Properties predicted by machine learning for real and hypothetical materials (not simulated directly):

When HfBaO₄ (I4₁/amd) is calculated with ML-r2SCAN and HSE06, the ε_ionic is 7.2.